ML-r²SCAN predicts that the platinum copper silicide Pt5CuSi [P4/mmm] has a highest phonon frequency ω_max of 374 1/cm.
ML-r²SCAN predicts that CuAl3S2Se2 [P-4m2] has a highest phonon frequency ω_max of 495 1/cm.